Estimates, from a fitted model

Each compound, then its ML-estimated atomic volume [Å³ per atom]
AlCaKF$_{6}$: 14.09
Cr$_{2}$W$_{2}$I$_{2}$O$_{17}$ (P2$_{1}$/c): 14.60
Ga$_{7}$Tl$_{3}$Se$_{12}$: 26.8
Gd$_{3}$BWS$_{9}$: 20.9
NdH5CS2ClO8: 12.01
KHgSb2P3O12: 14.85
Ag2F5C6TeBrO5: 15.78
DySr$_{3}$B$_{3}$O$_{9}$: 12.93
Sc$_{3}$B$_{7}$ClO$_{13}$: 10.65
Li3MoSe4Cl: 23.6
Co$_{2}$Na$_{2}$O$_{3}$: 12.11
HfSe6I6: 35.2
TiB$_{2}$In: 11.93
RbCrO: 19.70
PtBr4: 28.3
Gd$_{6}$As$_{3}$S$_{4}$Br: 24.8